Estimated by a model fitted to DFT

crystal & symmetry & case & theory & remark & result \\
\hline
zinc-blende ZnSe & F-43m, #216 & Cl–C complex ($\mathrm{Cl_{Se}}$–$\mathrm{C_{Se}}$) & ML-predicted HSE & shallow levels aren't counted & ε(+/0) − E$_v$ 0.28 eV \\
B1 MgO & - & Fe–I complex ($\mathrm{Fe_{i}}$–$\mathrm{I_{O}}$) & estimated HSE & - & association energy (positive = bound) for ($\mathrm{I_{O}}$–$\mathrm{Fe_{i}}$)$^{•••}$ from $\mathrm{I_{O}}^{•}$ + $\mathrm{Fe_{i}}^{••}$ -0.59 eV \\
wurtzite AlN & P6$_3$mc, #186 & N–P complex ($\mathrm{N_{i}}$–$\mathrm{P_{Al}}$) & estimated HSE & - & association energy (positive = bound) for neutral defects 3.34 eV \\
rutile TiO2 & P42/mnm & Sc on Ti's site next to interstitial F & ML-predicted HSE & - & association energy (positive = bound) for ($\mathrm{Sc_{Ti}}$–$\mathrm{F_{i}}$)′′ from $\mathrm{Sc_{Ti}}$′ + $\mathrm{F_{i}}$′ 0.09 eV \\
SiC & P6$_3$mc, #186 & migration of the $\mathrm{La_{Si}}$–$\mathrm{V_{Si}}$ pair, 4H, 1+ charge state & ML-predicted r²SCAN & - & migration barrier 5.63 eV \\
ferroelectric orthorhombic HfO$_2$ & - & Mn–Ba complex ($\mathrm{Mn_{i}}$–$\mathrm{Ba_{Hf}}$) & estimated HSE & shallow levels aren't counted & ε(4-/5-) − E$_v$ 5.95 eV \\
bixbyite In$_2$O$_3$ & Ia-3, #206 & H–Ta complex ($\mathrm{H_{i}}$–$\mathrm{Ta_{In}}$) & ML-predicted HSE & - & association energy (positive = bound) for ($\mathrm{Ta_{In}}$–$\mathrm{H_{i}}$)$^{•••}$ from $\mathrm{Ta_{In}}^{••}$ + $\mathrm{H_{i}}^{•}$ -0.59 eV \\
beta-Si$_3$N$_4$ & - & Sc–Nb complex ($\mathrm{Sc_{Si}}$–$\mathrm{Nb_{Si}}$) & estimated HSE & - & association energy (positive = bound) for ($\mathrm{Nb_{Si}}$–$\mathrm{Sc_{Si}}$)′′ from $\mathrm{Nb_{Si}}$′ + $\mathrm{Sc_{Si}}$′ -0.3 eV \\
monoclinic ZrO2 & P21/c & Ag on Zr's site next to C on O's site & ML-estimated HSE & - & association energy (positive = bound) for ($\mathrm{Ag_{Zr}}$–$\mathrm{C_{O}}$)′′′′′ from $\mathrm{Ag_{Zr}}$′′′ + $\mathrm{C_{O}}$′′ -1.18 eV \\
rhombohedral AlLaO$_3$ & - & Mg–Cl complex ($\mathrm{Mg_{La}}$–$\mathrm{Cl_{O}}$) & ML-HSE & - & association energy (positive = bound) for neutral defects 5.83 eV \\
tetragonal SrTiO3 & I4/mcm & As on O's site next to Se on O's site & estimated HSE & - & association energy (positive = bound) for neutral defects 0.32 eV \\
ordered Hf$_{0.5}$Zr$_{0.5}$O$_2$ & Pc, #7 & Na–Zn complex ($\mathrm{Na_{i}}$–$\mathrm{Zn_{Hf}}$), ordered alloy phase & ML-predicted HSE & shallow levels aren't counted & ε(-/3-) − E$_v$ 5.33 eV \\